Surrogate-model predictions

| crystal | method | remark | result |
|---|---|---|---|
| F-43m ZnTe(100)/F-43m BN(110) interface | estimated r²SCAN+rVV10 | - | separation work 0.35 J m⁻² |
| Im-3m Na(100)/P4/nmm LaOCl(001) interface | estimated r²SCAN+rVV10 | this method failed a lab check: work of separation | separation work 0.26 J m⁻² |
| Pd(001)/Ni2Si(101) stack | estimated r²SCAN+rVV10 | this method has passed no lab check, and failed one on pairs that react | ideal work of separation (W_sep) 4.15 J m⁻² |
| Pm-3m RbAu(100)/Fd-3m MgAl2O4(100) interface | estimated r²SCAN+rVV10 | - | separation work 1.61 J m⁻² |
| P63/mmc NbSe2(0001)/Pa-3 CuS2(100) interface | estimated r²SCAN+rVV10 | - | separation work 0.33 J m⁻² |
| P21/c MoO2(10-1) on Pm-3m SmRh(110) | estimated r²SCAN+rVV10 | - | separation work 2.64 J m⁻² |
| P6/mmm LaZn5(10-10)/I4/mmm In(110) interface | estimated r²SCAN+rVV10 | - | separation work 1.8 J m⁻² |
| P213 CoSi(100) on Pm-3m LuMg(111) | estimated r²SCAN+rVV10 | - | separation work 3.05 J m⁻² |